# Neural-network predictions for possibly hypothetical materials

- Ca2Ti8Zn3Sn2O25 (P2/c): ML-r²SCAN (remark: without LO-TO splitting) top zone-centre optical mode 827 cm^-1